Formula & Space group & Case & Functional & Surface energy per unit area [J/m^2] \\
\hline
Co3FeP4 & Pm, No. 6 & (0 0 1) facet & ML-DFT-PBEsol & 1.8 \\